Estimates, from a fitted model

For each compound: ML-estimated thermal conductivity κ [W/(cm K)]; ML-estimated volume per atom [Å³]; ML-estimated formation enthalpy [eV/atom]; ML-estimated compression modulus [GPa]
Nb2CoS6 | 0.069, 18.39, -0.9, 49.8
NdAlRh | 0.116, 20.0, -0.8, 95
Mn3Si2Pd6 | 0.183, 14.48, -0.56, 146
Ga0.11In1.89Se3 | 0.0110, 28.1, -0.64, 33.6
K3Er2I9 | 0.0053, 42.4, -1.6, 12.5
Cd0.01Zn0.99Te | 0.094, 28.2, -0.60, 49.9
Co2.03Fe0.97O4 | 0.087, 9.98, -1.5, 197
Hf2Mg3S7 | 0.0177, 20.9, -1.7, 65
Li3Mn2Ag15Se11 | 0.00367, 20.8, -0.40, 54
CaNi (Pm-3m, No. 221) | 0.57, 21.3, -0.08, 50
Cd3Ge2S6 (P-31c, No. 163) | 0.0154, 22.3, -0.61, 45.8
CsCrCd4As5 | 0.0098, 26.0, -0.26, 42.2
Hf3Pb2S8 | 0.0122, 23.2, -1.4, 44.0
AlTaS4 | 0.0265, 21.1, -1.2, 39.2
LiY0.3Lu0.7F4 | 0.0388, 11.70, -4.0, 85
GdAs3O9 (P2_1/c, No. 14) | 0.0344, 13.67, -2.0, 75